{"compound": "CaF₂(110)/CoSb₃(110) heterointerface", "method": "ML-r²SCAN+rVV10 with HSE06 band edges", "VBO (CaF₂ relative to CoSb₃) [eV]": -5.61}
{"compound": "RuS₂(100)/MgSe(100) heterointerface", "method": "ML-r²SCAN+rVV10 with HSE06 band edges", "VBO (RuS₂ relative to MgSe) [eV]": 0.08}
{"compound": "BaHBr(101)/ScBO₃(101̄1) heterointerface", "method": "ML-r²SCAN+rVV10 with HSE06 band edges", "VBO (BaHBr relative to ScBO₃) [eV]": 1.96}
{"compound": "Ca₃SiO(001)/BeSe(110) heterointerface", "method": "ML-r²SCAN+rVV10 with HSE06 band edges", "VBO (Ca₃SiO relative to BeSe) [eV]": 3.11}